Calculated results with some random noise added

| Crystal | System | Functional | Remark | Pair binding energy for neutral pair from neutral constituents (> 0 is attractive) [eV] |
|---|---|---|---|---|
| monoclinic hafnium oxide | Ti<sub>Hf</sub>-N<sub>i</sub> associate | approximate HSE06 hybrid DFT | Ti_Hf–N_i can rearrange into a lower defect; N_i can rearrange into a lower defect | 0.22 |